ML-HSE06 hybrid DFT predicts that C9H12N4O3 (P-1) has a predicted band gap of 3.85 eV.

ML-HSE06 hybrid DFT predicts that InMg2LiSb4 (Pc, monoclinic) has a predicted band gap of 0.89 eV.